crystal & symmetry & case & theory & remark & result \\
\hline
I6SnV2 & #164 & - & ML-r2SCAN+rVV10 & - & E_form -0.69 eV atom⁻¹ \\
Co (0001) in contact with KBr (110) & - & - & ML-r2SCAN+rVV10 & this method failed a lab check & W_sep 0.52 J m⁻² \\
PbCo(PO4)F2 & P21 & - & ML-r2SCAN+U & without LO-TO splitting & highest optical phonon frequency at Γ 1116 1/cm \\
Se3TeV2 & #187 & - & ML-r2SCAN+rVV10 & - & E_form -0.72 eV atom⁻¹ \\
AsCoTa4 & #64 & - & ML-DFT-r2SCAN & - & plasma frequency 2.37 eV \\
CdNi2HgO4 & Pca21 & Cd on Ni's site, in the growth that favours it most & ML-r2SCAN with HSE06 band edges & further charges may be stable & E_form (EF at midgap) 0.41 eV \\
B2C2Nd2SSe & #41 & - & ML-r2SCAN+rVV10 & - & E_form -1.10 eV atom⁻¹ \\
stannite-type silver zinc tin sulfide & - & Pm atom occupying an Ag lattice site, under the most favorable growth conditions for the defect & ML-r2SCAN with HSE06 band edges & further charges may be stable & E_form (EF at midgap) 2.00 eV \\
Al2O3–PdSc interface & - & - & ML-DFT-r2SCAN & a learned potential made the glass & ideal work of separation with unrelaxed surfaces 2.94 J m⁻² \\
Ge5S8Sb2 & #82 & - & ML-DD-r2SCANH with spin-orbit coupling & - & estimated band-gap energy 2.04 eV \\
non-crystalline Te-Ge-Si (21 at.% Ge and 14 at.% Si, balance Te) & - & - & ML-r2SCAN+D3 & a learned potential made the glass & estimated Eg excluding tail states 1.04 eV \\
non-crystalline boron calcium oxide (B0.82Ca0.18O1.41) & - & - & ML-r2SCAN with HSE06's shift & a learned potential made the glass; this method failed a lab check & estimated E_Tauc 7.20 eV \\